Pd₃Pa₇O₁₉ in No. 176
functional: ML-r2SCAN + SOC
linear spin-splitting coefficient for holes: 0.0000 eV Å

Hg7RuN2 in P4/mmm
functional: ML-r2SCAN
imaginary dielectric function ε_2 (interband only) at 5 eV: 4.93